Machine-learning estimates, not calculations

Calculations on I4/mmm ZrAl3(001) on Pm-3m YPd3(110) with ML-estimated r²SCAN+rVV10 yield a work of interfacial separation of 3.94 J/m².